ML-r²SCAN+rVV10 gives Rb4InBr5 (rubidium indium bromide) (I4) an estimated Eg of 3.5 eV. an ML model of a dielectric-dependent hybrid + spin-orbit coupling predicts that NaNbO3/BaHf0.5Sn0.5O3 on a (001) CaHfO3 substrate (remark: this method failed a lab check) has a VBO (NaNbO3 − BaHf0.5Sn0.5O3) of 0.6 eV. ML-r²SCAN+rVV10 predicts that melt-quenched amorphous Ba52As15Sb12Se21 (remark: a learned potential made the glass) has a density of 5.2 g/cm³. ML-r²SCAN+U predicts that Cu2Pd3O8 (copper palladium oxide) (R-3m) has an estimated Eg of 0.5 eV.